Surrogate-model predictions

tetragonal RuO2(101)/cubic AuZn(110) interface
functional: ML-estimated r2SCAN+rVV10
work of separation: 1.74 J/m²

trigonal PtTe2(0001)/cubic Pt(100) interface
functional: ML-estimated r2SCAN+rVV10
work of separation: 2.27 J/m²

cubic MgCu2(100)/cubic PbTe(100) interface
functional: ML-estimated r2SCAN+rVV10
remark: this method failed a lab check: work of separation
work of separation: 1.18 J/m²

hexagonal Hf5Si3(10-10)/cubic PtIn2(110) interface
functional: ML-estimated r2SCAN+rVV10
work of separation: 3.06 J/m²

trigonal Co2AlSi2(0001)/orthorhombic PdSi(111) interface
functional: ML-estimated r2SCAN+rVV10
work of separation: 2.32 J/m²

hexagonal Lu(10-11)/hexagonal K3Sb(0001) interface
functional: ML-estimated r2SCAN+rVV10
remark: this method failed a lab check: work of separation
work of separation: 0.66 J/m²

cubic HoRh(110)/tetragonal Zr9S2(001) interface
functional: ML-estimated r2SCAN+rVV10
work of separation: 3.05 J/m²

P6/mmm ZrB2(10-11) on Pm-3m TiIr3(110)
functional: ML-estimated r2SCAN+rVV10
work of separation: 4.78 J/m²

monoclinic TaAs2(10-1)/cubic Ni3Si(100) interface
functional: ML-estimated r2SCAN+rVV10
work of separation: 3.3 J/m²

orthorhombic Cu2SnTe3(101)/hexagonal MoP(0001) interface
functional: ML-estimated r2SCAN+rVV10
work of separation: 2.83 J/m²

monoclinic Co2Al9(001)/cubic ScPd3(100) interface
functional: ML-estimated r2SCAN+rVV10
work of separation: 5.09 J/m²

orthorhombic NiGe(001)/cubic SrO(100) interface
functional: ML-estimated r2SCAN+rVV10
remark: this method failed a lab check: work of separation
work of separation: 0.91 J/m²

I4/mmm HfH2(101) on P4/nmm ZrS(001)
functional: ML-estimated r2SCAN+rVV10
work of separation: 0.97 J/m²

Fm-3m AcH2(110) on P4/nmm BiOI(001)
functional: ML-estimated r2SCAN+rVV10
remark: this method failed a lab check: work of separation
work of separation: 0.77 J/m²

cubic YAg(110)/trigonal SrSb2O6(11-20) interface
functional: ML-estimated r2SCAN+rVV10
remark: this method failed a lab check: work of separation
work of separation: 4 J/m²

rhombohedral LaCuO3(11-20)/tetragonal IrO2(100) interface
functional: ML-estimated r2SCAN+rVV10
work of separation: 3.29 J/m²